At the ML-r2SCAN+rVV10 level, the (001) surface of CrSb15Si16Te48 (P1) shows a surface energy of 0.20 J/m².